Estimates for ideal, clean interfaces

the NdPO4 (001) (P21/c)/CuAlS2 (101) (I-42d) interface was studied in surrogate r²SCAN+rVV10, where its work of separation equals 0.8 J/m². Within surrogate r²SCAN+rVV10, the ZnGeAs2 (101) (I-42d)/ZnCN2 (110) (I-42d) interface is found to have a work of separation of 0.5 J/m². Within surrogate r²SCAN+rVV10, the Cu (100) (Fm-3m)/CoSn2 (110) (I4/mcm) interface is found to have a work of separation of 2.2 J/m². Within surrogate r²SCAN+rVV10, the HfSi (110) (Pnma)/PaN (111) (Fm-3m) interface is found to have a work of separation of 2.7 J/m². the SiS2 (100) (Ibam)/ZnSiO3 (100) (C2/c) interface was studied in surrogate r²SCAN+rVV10, where its work of separation equals 0.3 J/m². Within surrogate r²SCAN+rVV10, the AgYTe2 (100) (P-421m)/WSe2 (0001) (P63/mmc) interface is found to have a work of separation of 0.2 J/m². La (001) on top of RhSi (001) was studied in surrogate r²SCAN+rVV10 (remark: this method has passed no lab check, and failed one on pairs that react), where its work of separation equals 2.9 J/m². Within surrogate r²SCAN+rVV10, the NdHg (111) (Pm-3m)/MgCl2 (0001) (P-3m1) interface (remark: this method failed a lab check: work of separation) is found to have a work of separation of 0.2 J/m². the Cu2GeTe3 (010) (Imm2)/Mo2GaC (10-10) (P63/mmc) interface was studied in surrogate r²SCAN+rVV10, where its work of separation equals 0.9 J/m². the Al4C3 (0001) (R-3m)/Cs2PtC2 (10-10) (P-3m1) interface was studied in surrogate r²SCAN+rVV10, where its work of separation equals 0.4 J/m². the MnAs (10-10) (P63/mmc)/AlInAs2 (001) (P-4m2) [zincblende (100)] interface was studied in surrogate r²SCAN+rVV10 (remark: this method failed a lab check: work of separation), where its work of separation equals 0.9 J/m². I4/mcm CoSn2(101) on Fm-3m LiI(100) was studied in surrogate r²SCAN+rVV10 (remark: this method failed a lab check: work of separation), where its work of separation equals 0.3 J/m². Within surrogate r²SCAN+rVV10, Pm-3m TbZn(111) on Fm-3m Pb(110) is found to have a work of separation of 2 J/m². Within surrogate r²SCAN+rVV10, CuAu(101) on ZnGa2O4(001) (spinel structure) (remark: this method failed a lab check: a work of adhesion's change between two substrates) is found to have a work of separation of 1 J/m². Au (001) on top of Nb2O5 (110) was studied in surrogate r²SCAN+rVV10 (remark: this method failed a lab check: a work of adhesion's change between two substrates), where its work of separation equals 0.7 J/m². the Pd (110) (Fm-3m)/CuRhO2 (01-12) (R-3m) interface was studied in surrogate r²SCAN+rVV10 (remark: this method failed a lab check: work of separation), where its work of separation equals 2.2 J/m². Within surrogate r²SCAN+rVV10, I4/mmm TiGa3(112) on Pnma Ni3B(011) is found to have a work of separation of 3.9 J/m². Within surrogate r²SCAN+rVV10, the RuB2 (100) (Pmmn)/LaZn5 (0001) (P6/mmm) interface is found to have a work of separation of 3.1 J/m². P4/nmm Ta2Se(001) on I-43m Li3NbO4(110) was studied in surrogate r²SCAN+rVV10 (remark: this method failed a lab check: work of separation), where its work of separation equals 0.3 J/m². the Sn (100) (I41/amd)/MnPt (110) (P4/mmm) interface was studied in surrogate r²SCAN+rVV10, where its work of separation equals 2.4 J/m². the Rh (100) (Fm-3m)/Ba3SnO (110) (Pm-3m) interface was studied in surrogate r²SCAN+rVV10, where its work of separation equals 2.1 J/m². Within surrogate r²SCAN+rVV10, the RuAl (111) (Pm-3m)/FeAl6 (001) (Cmcm) interface is found to have a work of separation of 5.4 J/m². Within surrogate r²SCAN+rVV10, the Sr3SiO (010) (Pnma)/BiVO4 (010) (C2/c) interface is found to have a work of separation of 1.5 J/m². Within surrogate r²SCAN+rVV10, R-3 Mo3Te4(10-11) on Pbcn AlTaO4(010) (remark: this method failed a lab check: work of separation) is found to have a work of separation of 0.5 J/m². the Ni (111) (Fm-3m)/Ni3Sn4 (20-1) (C2/m) interface was studied in surrogate r²SCAN+rVV10, where its work of separation equals 3.1 J/m². Within surrogate r²SCAN+rVV10, the Ba4As2O (001) (I4/mmm)/CaCO3 (10-14) (R-3c) interface is found to have a work of separation of 0.6 J/m². Within surrogate r²SCAN+rVV10, the Ni3Si (110) (Pm-3m)/BaSe (100) (Fm-3m) interface (remark: this method failed a lab check: work of separation) is found to have a work of separation of 1.5 J/m². Within surrogate r²SCAN+rVV10, the CoGe (001) (C2/m)/GaN (11-20) (P63mc) interface (remark: this method failed a lab check: work of separation) is found to have a work of separation of 2.3 J/m². Within surrogate r²SCAN+rVV10, the MoTe2 (0001) (P63/mmc)/Na3OCl (110) (Pm-3m) interface is found to have a work of separation of 0.3 J/m². Within surrogate r²SCAN+rVV10, the Be (10-11) (P63/mmc)/Cu3Au (110) (Pm-3m) interface is found to have a work of separation of 3.2 J/m². Rh (001) on top of rock salt-structured TaN (110) was studied in surrogate r²SCAN+rVV10 (remark: this method has passed no lab check, and failed one on pairs that react), where its work of separation equals 5.2 J/m². Fd-3m TiW(110) [bcc (110)] on P42/mnm SnO2(110) was studied in surrogate r²SCAN+rVV10 (remark: this method failed a lab check: work of separation), where its work of separation equals 3.1 J/m².